Output of a DFT surrogate (not simulated directly):

| crystal | functional | remark | low-frequency dielectric constant |
|---|---|---|---|
| amorphous Ge5As13Se82 | ML-DFT-r2SCAN | a learned potential made the glass | 9.0 |